Surrogate-model predictions

ML-predicted r²SCAN+rVV10 run on Fm-3m ThSe(100) on Pm-3m KMgF3(100) (remark: this method failed a lab check: work of separation) finished: ideal work of separation = 0.5 J/m2